# Values estimated by a neural network for real and hypothetical materials

SePt3 (Pm-3m, cubic), (111)-oriented surface by ML-r²SCAN => r²SCAN adsorption energy of CH3 0.52 eV
Cs2As3 (Fmmm, orthorhombic), (111)-oriented surface by ML-RPBE => DFT-RPBE adsorption energy E_ads of N 1.61 eV
Hf2GeO5 (C2/c), (10-1) surface by ML-RPBE => DFT-RPBE adsorption energy E_ads of C 4.35 eV
Sc4GeN3 (P63/mmc), (10-11) surface by ML-RPBE => DFT-RPBE adsorption energy E_ads of H -0.78 eV
Cr5Al2C3 (R-3m, rhombohedral), (0001)-oriented surface by ML-RPBE => DFT-RPBE adsorption energy E_ads of O -1.48 eV
TiSO4 (P-42m, tetragonal), (100)-oriented surface by an ML model of the study of adsorption in HSE06+D4 (starting from r²SCAN's structures) => CO adsorption energy (HSE06+D4) -0.61 eV
MgTiO3 (R-3, rhombohedral), (0001)-oriented surface by ML-r²SCAN => meta-GGA (r2SCAN) adsorption energy for *H 1.27 eV
SrCa2Mg12 (Cmmm, orthorhombic), (221)-oriented surface by an ML model of the study of adsorption in HSE06+D4 (starting from r²SCAN's structures) => OH adsorption energy (HSE06+D4) -2.15 eV
Sc15HfO24 (R-3), (0001) surface by ML-r²SCAN => r²SCAN adsorption energy of NH3 -1.47 eV
WNb5C6 (C2/m, monoclinic), (131)-oriented surface by an ML model of the study of adsorption in HSE06 (starting from r²SCAN's structures) => E_ads(O) from HSE06 0.05 eV
NbSi2Mo3Rh2N (R3m, rhombohedral), (11-20)-oriented surface by an ML model of the study of adsorption in HSE06+D4 (starting from r²SCAN's structures) => E_ads(H) from HSE06+D4 -1.02 eV
CaIn4O6 (Cmcm), (132) surface by ML-RPBE => DFT-RPBE adsorption energy E_ads of C 4.17 eV
BaPdGa2Ge (I4mm, tetragonal), (112)-oriented surface by an ML model of the study of adsorption in HSE06 (starting from r²SCAN's structures) => E_ads(H) from HSE06 -0.30 eV
GaRuF6 (R-3, rhombohedral), (0001)-oriented surface by ML-r²SCAN => r²SCAN adsorption energy of CO -1.43 eV
CuBeTi4N3 (Cm), (20-1) surface by an ML model of the study of adsorption in HSE06 (starting from r²SCAN's structures) => E_ads of H2O (HSE06) -0.84 eV
TiAlP (Cmcm, orthorhombic), (010)-oriented surface by an ML model of the study of adsorption in HSE06 (starting from r²SCAN's structures) => E_ads(H) from HSE06 -0.13 eV
LaBi26MnCl18Te3 (R3, rhombohedral), (0001)-oriented surface by ML-r²SCAN => meta-GGA (r2SCAN) adsorption energy for *S 0.21 eV
Ca2IrRuSe6 (P21/c, monoclinic), (11-3)-oriented surface by ML-RPBE => DFT-RPBE adsorption energy E_ads of O 0.83 eV
FeZnAl2 (P4/mmm, tetragonal), (001)-oriented surface by an ML model of the study of adsorption in HSE06+D4 (starting from r²SCAN's structures) => E_ads(Cl) from HSE06+D4 -1.69 eV
Co3Ga (Fm-3m, cubic), (110)-oriented surface by ML-r²SCAN => r²SCAN adsorption energy of CO -1.86 eV
BaFe2Si2NiO8 (C2/c, monoclinic), (110)-oriented surface by an ML model of the study of adsorption in HSE06+D4 (starting from r²SCAN's structures) => OH adsorption energy (HSE06+D4) -0.55 eV
Nb6RhIr (Pm-3, cubic), (111)-oriented surface by ML-RPBE => DFT-RPBE adsorption energy E_ads of N -2.10 eV
rock-salt DySe, (100)-oriented surface by an ML model of the study of adsorption in HSE06 (starting from r²SCAN+rVV10's structures) => E_ads(O) from HSE06 -0.87 eV
Fe2ReNi (P4/mmm, tetragonal), (210)-oriented surface by ML-r²SCAN => meta-GGA (r2SCAN) adsorption energy for *H -0.85 eV